{"formula": "a-(In2O3)0.389(SiO2)0.514(ZnO)0.097", "xc": "ML-r2SCAN meta-GGA", "remark": "a learned potential made the glass", "ε_s": 10.9}
{"formula": "a-(Bi2O3)0.602(ZnO)0.305(Al2O3)0.093", "xc": "ML-r2SCAN meta-GGA", "remark": "a learned potential made the glass", "ε_s": 22.3}
{"formula": "a-(Al2O3)0.81(Ga2O3)0.19", "xc": "ML-r2SCAN meta-GGA", "remark": "a learned potential made the glass", "ε_s": 9.1}
{"formula": "amorphous In71Zn18Si11 oxide", "xc": "ML-r2SCAN meta-GGA", "remark": "a learned potential made the glass", "ε_s": 14.4}
{"formula": "amorphous In86Zn9Al5 oxide", "xc": "ML-r2SCAN meta-GGA", "remark": "a learned potential made the glass", "ε_s": 15.6}
{"formula": "a-(In2O3)0.275(SnO2)0.324(Al2O3)0.134(SiO2)0.268", "xc": "ML-r2SCAN meta-GGA", "remark": "a learned potential made the glass", "ε_s": 11.8}
{"formula": "a-(Al2O3)0.439(BaO)0.561", "xc": "ML-r2SCAN meta-GGA", "remark": "a learned potential made the glass", "ε_s": 11.2}
{"formula": "amorphous Y68Sc16Ti8Zr8 oxide", "xc": "ML-r2SCAN meta-GGA", "remark": "a learned potential made the glass", "ε_s": 19.9}
{"formula": "a-(In2O3)0.404(Al2O3)0.349(ZnO)0.165(Ga2O3)0.083", "xc": "ML-r2SCAN meta-GGA", "remark": "a learned potential made the glass", "ε_s": 12.4}
{"formula": "amorphous Sb24Ge10S50Se16", "xc": "ML-r2SCAN meta-GGA", "remark": "a learned potential made the glass", "ε_s": 14.1}
{"formula": "a-(La2O3)0.527(BaO)0.473", "xc": "ML-r2SCAN meta-GGA", "remark": "a learned potential made the glass", "ε_s": 22.2}
{"formula": "a-As4Se85S11 (at.%)", "xc": "ML-r2SCAN meta-GGA", "remark": "a learned potential made the glass", "ε_s": 7.8}